Machine-learning estimates (not first-principles results).

At the ML-HSE06 with spin–orbit coupling level, the GaAs0.4375P0.5625/ZnSe0.8125Te0.1875 heterojunction, strained to GaAs (001) (remark: this method failed a lab check) shows a conduction band offset of ZnSe0.8125Te0.1875 with respect to GaAs0.4375P0.5625 of -0.12 eV.
According to ML-r2SCAN+rVV10, CdAsSi (space group #24) has a κL (avg., isotopically pure, 300 K, r2SCAN-BTE) of 4.1 W/m-K.
At the ML-HSEsol level, BaNa4SrCe2Te8 (space group P312) shows a high-frequency dielectric constant ε∞ of 6.82.
At the ML-DFT (r2SCAN) level, a ZrSn/a-ZrO2 gate stack, with 4.5 O/nm² at the interface (remark: a learned potential made the glass; this method failed a lab check) shows an effective work function (EWF) of 3.74 eV.
According to ML-r2SCAN+rVV10 with HSE06 band edges, trigonal Ti3O(10-11)/rhombohedral RbLaS2(0001) (remark: this method failed a lab check) has a Schottky barrier Φn of 0.84 eV.
According to ML-r2SCAN+rVV10 with HSE06 band edges, the 1L-PtS2/Ni(100) interface (remark: this method failed a lab check) has a Schottky barrier Φn of 1.25 eV.
At the ML model of a learned potential level, non-crystalline Te0.74Ge0.21Si0.05 shows a specific mass of 5.19 g/cm3.
According to ML-r2SCAN with HSE06 band edges, a barium atom occupying a potassium lattice site in K6AmO6 (space group #148) (in the growth that favours it most) (remark: further charges may be stable) has a defect formation energy E^f for a mid-gap Fermi level of -0.08 eV.